Compound, Symmetry, System, Method, Remark, Transition level above valence band (0/-1) [eV]
monoclinic Cu6Zn3Sn3Se4S8, "Cm, monoclinic", Sn-site Mn, ML-r2SCAN with HSE06 band edges, further charges may be stable, 0.42
cubic SrCaAgBi, "F-43m, cubic", Bi self-interstitial, ML-r2SCAN with HSE06 band edges, further charges may be stable, 0.02